Properties predicted by machine learning for real and hypothetical materials (not simulated directly).

[an ML model of a dielectric-dependent hybrid with spin–orbit coupling] β-AlInxGa1−xO3 (x = 0.25)/β-Al1.5In0.25Ga0.25O3 interface (substrate: β-In0.5Ga1.5O3(010)) (remark: this method failed a lab check): band offset CBM(β-Al1.5In0.25Ga0.25O3) − CBM(β-AlIn0.25Ga0.75O3) = 0.3 eV
[an ML model of a dielectric-dependent hybrid with spin–orbit coupling] β-(AlxGa1−x)2O3 (x = 0.375)/β-(AlxGa1−x)2O3 (x = 0.75) interface (substrate: β-Ga2O3(001)) (remark: this method failed a lab check): band offset CBM(β-Al1.5Ga0.5O3) − CBM(β-Al0.75Ga1.25O3) = 0.6 eV
[an ML model of a dielectric-dependent hybrid with spin–orbit coupling] PbZrO3/KTaO3 interface (substrate: YLuO3(001)) (remark: this method failed a lab check): band offset CBM(KTaO3) − CBM(PbZrO3) = -0.5 eV
[an ML model of a dielectric-dependent hybrid with spin–orbit coupling] LaGaxSc1−xO3 (x = 0.5)/LaScO3 interface (substrate: SrTiO3(001)) (remark: this method failed a lab check): band offset CBM(LaScO3) − CBM(LaGa0.5Sc0.5O3) = -0.4 eV
[an ML model of a dielectric-dependent hybrid with spin–orbit coupling] Ba0.5Pb0.5Ti0.75Ge0.25O3/BaxSr1−xHfO3 (x = 0.5) interface (substrate: GdScO3(001)) (remark: this method failed a lab check): band offset CBM(Ba0.5Sr0.5HfO3) − CBM(Ba0.5Pb0.5Ti0.75Ge0.25O3) = 2.1 eV
[an ML model of a dielectric-dependent hybrid with spin–orbit coupling] AgNbO3/PbTiO3 on YScO3(001) (remark: this method failed a lab check): band offset CBM(PbTiO3) − CBM(AgNbO3) = 0.5 eV
[an ML model of a dielectric-dependent hybrid with spin–orbit coupling] β-Al1.5Ga0.5O3/β-AlIn0.25Ga0.75O3 on β-Al1.5Ga0.5O3(010) (remark: this method failed a lab check): band offset CBM(β-AlIn0.25Ga0.75O3) − CBM(β-Al1.5Ga0.5O3) = -1.0 eV
[an ML model of a dielectric-dependent hybrid with spin–orbit coupling] SrTiO3/AgTaxSb1−xO3 (x = 0.75) interface (substrate: BaSn0.25Ti0.75O3(001)) (remark: this method failed a lab check): band offset CBM(AgTa0.75Sb0.25O3) − CBM(SrTiO3) = 0.1 eV
[an ML model of a dielectric-dependent hybrid with spin–orbit coupling] Ba0.5Pb0.5Hf0.75Ti0.25O3/Ba0.5Sr0.5HfO3 on SrTiO3(001) (remark: this method failed a lab check): band offset CBM(Ba0.5Sr0.5HfO3) − CBM(Ba0.5Pb0.5Hf0.75Ti0.25O3) = 1.3 eV
[an ML model of a dielectric-dependent hybrid with spin–orbit coupling] KTaO3/LaLuO3 interface (substrate: Ba0.5Pb0.5TiO3(001)) (remark: this method failed a lab check): band offset CBM(LaLuO3) − CBM(KTaO3) = 3.3 eV
[an ML model of a dielectric-dependent hybrid with spin–orbit coupling] β-(AlxGa1−x)2O3 (x = 0.375)/β-(AlxGa1−x)2O3 (x = 0.625) interface (substrate: β-Ga2O3(−201)) (remark: this method failed a lab check): band offset CBM(β-Al1.25Ga0.75O3) − CBM(β-Al0.75Ga1.25O3) = 0.4 eV
[an ML model of a dielectric-dependent hybrid with spin–orbit coupling] CaZrO3/AgNbO3 on KTa0.25Sb0.75O3(001) (remark: this method failed a lab check): band offset CBM(AgNbO3) − CBM(CaZrO3) = -2.7 eV
[an ML model of a dielectric-dependent hybrid with spin–orbit coupling] β-Al0.75Ga1.25O3/β-Al0.75In0.25GaO3 on β-Al1.25In0.25Ga0.5O3(001) (remark: this method failed a lab check): band offset CBM(β-Al0.75In0.25GaO3) − CBM(β-Al0.75Ga1.25O3) = -0.2 eV
[an ML model of a dielectric-dependent hybrid with spin–orbit coupling] β-Ga2O3/β-(AlxGa1−x)2O3 (x = 0.625) interface (substrate: β-Al0.75Ga1.25O3(−201)) (remark: this method failed a lab check): band offset CBM(β-Al1.25Ga0.75O3) − CBM(β-Ga2O3) = 1.1 eV
[an ML model of a dielectric-dependent hybrid with spin–orbit coupling] β-Al1.5In0.25Ga0.25O3/β-Al0.5In0.25Ga1.25O3 interface (substrate: β-Al0.5In0.25Ga1.25O3(−201)) (remark: this method failed a lab check): band offset CBM(β-Al0.5In0.25Ga1.25O3) − CBM(β-Al1.5In0.25Ga0.25O3) = -0.7 eV
[an ML model of a dielectric-dependent hybrid with spin–orbit coupling] SrZrxTi1−xO3 (x = 0.5)/Ca0.5Pb0.5Hf0.25Ge0.75O3 interface (substrate: NaNbO3(001)) (remark: this method failed a lab check): band offset CBM(Ca0.5Pb0.5Hf0.25Ge0.75O3) − CBM(SrZr0.5Ti0.5O3) = 0.2 eV
[an ML model of a dielectric-dependent hybrid with spin–orbit coupling] LaScO3/SrHfO3 on BiScO3(001) (remark: this method failed a lab check): band offset CBM(SrHfO3) − CBM(LaScO3) = -0.4 eV
[an ML model of a dielectric-dependent hybrid with spin–orbit coupling] β-(AlxGa1−x)2O3 (x = 0.375)/β-AlxIn1−xGaO3 (x = 0.75) interface (substrate: β-Al0.5In0.5GaO3(−201)) (remark: this method failed a lab check): band offset CBM(β-Al0.75In0.25GaO3) − CBM(β-Al0.75Ga1.25O3) = 0.0 eV
[an ML model of a dielectric-dependent hybrid with spin–orbit coupling] BaxSr1−xHfO3 (x = 0.5)/PbTiO3 interface (substrate: NaSbO3(001)) (remark: this method failed a lab check): band offset CBM(PbTiO3) − CBM(Ba0.5Sr0.5HfO3) = -2.0 eV
[an ML model of a dielectric-dependent hybrid with spin–orbit coupling] CaZrxGe1−xO3 (x = 0.5)/AgNbO3 interface (substrate: LSAT(001)) (remark: this method failed a lab check): band offset CBM(AgNbO3) − CBM(CaZr0.5Ge0.5O3) = -3.2 eV
[an ML model of a dielectric-dependent hybrid with spin–orbit coupling] β-(AlxGa1−x)2O3 (x = 0.75)/β-Ga2O3 interface (substrate: β-Ga2O3(001)) (remark: this method failed a lab check): band offset CBM(β-Ga2O3) − CBM(β-Al1.5Ga0.5O3) = -1.3 eV
[an ML model of a dielectric-dependent hybrid with spin–orbit coupling] SrTixGe1−xO3 (x = 0.25)/LaLuO3 interface (substrate: AgNbO3(001)) (remark: this method failed a lab check): band offset CBM(LaLuO3) − CBM(SrTi0.25Ge0.75O3) = 3.0 eV
[an ML model of a dielectric-dependent hybrid with spin–orbit coupling] SrTiO3/Na0.5Ag0.5TaO3 on SrTiO3(001) (remark: this method failed a lab check): band offset CBM(Na0.5Ag0.5TaO3) − CBM(SrTiO3) = 0.2 eV
[an ML model of a dielectric-dependent hybrid with spin–orbit coupling] KTaO3/LaScO3 interface (substrate: SrZrO3(001)) (remark: this method failed a lab check): band offset CBM(LaScO3) − CBM(KTaO3) = 2.4 eV
[an ML model of a dielectric-dependent hybrid with spin–orbit coupling] β-AlGaO3/β-Al0.25In0.25Ga1.5O3 interface (substrate: β-Al0.25Ga1.75O3(010)) (remark: this method failed a lab check): band offset CBM(β-Al0.25In0.25Ga1.5O3) − CBM(β-AlGaO3) = -1.1 eV
[an ML model of a dielectric-dependent hybrid with spin–orbit coupling] β-(AlxGa1−x)2O3 (x = 0.125)/β-AlxIn1−xGaO3 (x = 0.5) interface (substrate: β-Al1.25Ga0.75O3(010)) (remark: this method failed a lab check): band offset CBM(β-Al0.5In0.5GaO3) − CBM(β-Al0.25Ga1.75O3) = -0.5 eV
[an ML model of a dielectric-dependent hybrid with spin–orbit coupling] BiScO3/PbSnxTi1−xO3 (x = 0.5) interface (substrate: PbSn0.5Ti0.5O3(001)) (remark: this method failed a lab check): band offset CBM(PbSn0.5Ti0.5O3) − CBM(BiScO3) = -0.2 eV
[an ML model of a dielectric-dependent hybrid with spin–orbit coupling] NaTaxSb1−xO3 (x = 0.25)/NaSbO3 interface (substrate: SrGeO3(001)) (remark: this method failed a lab check): band offset CBM(NaSbO3) − CBM(NaTa0.25Sb0.75O3) = -1.1 eV
[an ML model of a dielectric-dependent hybrid with spin–orbit coupling] KTaO3/SrSnxTi1−xO3 (x = 0.75) interface (substrate: SrTiO3(001)) (remark: this method failed a lab check): band offset CBM(SrSn0.75Ti0.25O3) − CBM(KTaO3) = 1.4 eV
[an ML model of a dielectric-dependent hybrid with spin–orbit coupling] BaHfxSn1−xO3 (x = 0.5)/AgNbxSb1−xO3 (x = 0.25) interface (substrate: LaGaO3(001)) (remark: this method failed a lab check): band offset CBM(AgNb0.25Sb0.75O3) − CBM(BaHf0.5Sn0.5O3) = -3.7 eV
[an ML model of a dielectric-dependent hybrid with spin–orbit coupling] SrHfO3/AgTaxNb1−xO3 (x = 0.5) interface (substrate: SrTiO3(001)) (remark: this method failed a lab check): band offset CBM(AgTa0.5Nb0.5O3) − CBM(SrHfO3) = -2.6 eV
[an ML model of a dielectric-dependent hybrid with spin–orbit coupling] YInO3/AgTaxSb1−xO3 (x = 0.75) interface (substrate: PbSn0.75Ti0.25O3(001)) (remark: this method failed a lab check): band offset CBM(AgTa0.75Sb0.25O3) − CBM(YInO3) = -1.1 eV